Estimates for ideal, clean interfaces

Formula, Method, Remark, Ideal work of separation [J/m2]
PdAs₂ (110) on NiFe₂O₄ (100) [spinel (110)], estimated r²SCAN+rVV10, this method failed a lab check: work of separation, 1.4